Machine-learning estimates, not calculations

compound & method & remark & work of separation [J/m²] \\
\hline
BAs(100) with a TmN(100) overlayer & ML-r²SCAN+rVV10 & - & 2.5 \\
CdF$_{2}$(110) with a ScSb(100) overlayer & ML-r²SCAN+rVV10 & this method failed a lab check: work of separation & 1.2 \\
Ibam Ti6Ge5(110) on Im-3m Fe(110) & ML-r²SCAN+rVV10 & - & 4.3 \\
HfRu(111) with a Ta$_{2}$B(001) overlayer & ML-r²SCAN+rVV10 & - & 4.9 \\
OsSi(100) with an Ag$_{3}$PS$_{4}$(100) overlayer & ML-r²SCAN+rVV10 & - & 1.8 \\
Ir(111)–Mo-terminated MoB$_{2}$(0001) interface & ML-r²SCAN+rVV10 & this method has passed no lab check, and failed one on pairs that react & 5.5 \\
NaRhO$_{2}$(0001) with a monoclinic MoO$_{2}$(10-1) overlayer & ML-r²SCAN+rVV10 & this method failed a lab check: work of separation & 1.3 \\
Bi(0001)–Ta$_{2}$O$_{5}$(111) interface & ML-r²SCAN+rVV10 & this method failed a lab check: a work of adhesion's change between two substrates & 0.3 \\
Cmcm CaAg(010) on Pm-3m SrTiO3(100) & ML-r²SCAN+rVV10 & this method failed a lab check: work of separation & 2 \\
Mo$_{3}$Ge(100) with a LiPd(0001) overlayer & ML-r²SCAN+rVV10 & - & 3.2 \\
Au(110) with a SrNb$_{4}$O$_{6}$(001) overlayer & ML-r²SCAN+rVV10 & - & 1.7 \\
Cmcm Pd3S(111) on P4/mmm SrNb4O6(001) & ML-r²SCAN+rVV10 & - & 1.8 \\
Sn$_{2}$S$_{3}$(001) with a VN(100) overlayer & ML-r²SCAN+rVV10 & this method failed a lab check: work of separation & 0.6 \\
film of CsCl-type YbPd (110) on hexagonal BaNiO3 (11-20) & ML-r²SCAN+rVV10 & this method failed a lab check: work of separation & 2.2 \\
P-43m Cu3TaSe4(110) on Fd-3m Ge(110) & ML-r²SCAN+rVV10 & - & 0.9 \\
YPt$_{2}$(100) with a LaMg(110) overlayer & ML-r²SCAN+rVV10 & - & 2.7 \\
P4/mbm Ta3B2(111) on Pnma BaCO3(100) & ML-r²SCAN+rVV10 & this method failed a lab check: work of separation & 1.1 \\
CaTi$_{2}$O$_{4}$(021) with a FeNi(100) overlayer & ML-r²SCAN+rVV10 & - & 3.2 \\
PrAlO$_{3}$(01-12) with a ZrSi$_{2}$(010) overlayer & ML-r²SCAN+rVV10 & this method failed a lab check: work of separation & 2 \\
Im-3m Nb(110) on Fm-3m Ni(100) & ML-r²SCAN+rVV10 & - & 4.8 \\
CoGa(110) with a Ti$_{4}$O$_{5}$(100) overlayer & ML-r²SCAN+rVV10 & - & 2.7 \\
Cu$_{2}$GeTe$_{3}$(121) with a TiAl(101) overlayer & ML-r²SCAN+rVV10 & - & 2 \\
BaPd(010) with a Rh$_{2}$P(110) overlayer & ML-r²SCAN+rVV10 & - & 1.5 \\
HfSe$_{3}$(001) with a ScGe$_{2}$(010) overlayer & ML-r²SCAN+rVV10 & this method failed a lab check: work of separation & 1.6 \\
Pd$_{3}$Te$_{2}$(021) with an YPd$_{3}$(111) overlayer & ML-r²SCAN+rVV10 & - & 2.4 \\
YH$_{2}$(111) with a FePd(001) overlayer & ML-r²SCAN+rVV10 & - & 2.7 \\
PrOI(001) with a ThN(100) overlayer & ML-r²SCAN+rVV10 & this method failed a lab check: work of separation & 0.5 \\
ZrTe$_{2}$(0001) with a Ni$_{5}$Ge$_{3}$(100) overlayer & ML-r²SCAN+rVV10 & - & 1.2 \\
AgMg(110) on WB(110) (α-MoB structure) & ML-r²SCAN+rVV10 & this method has passed no lab check, and failed one on pairs that react & 2.4 \\
ErMg(110) with a TmTl(110) overlayer & ML-r²SCAN+rVV10 & - & 2.2 \\
NiS(11-20) with a TiTe$_{2}$(0001) overlayer & ML-r²SCAN+rVV10 & - & 0.4 \\
Ba$_{2}$PbO$_{4}$(110) with an YNiSb(110) overlayer & ML-r²SCAN+rVV10 & - & 2.3 \\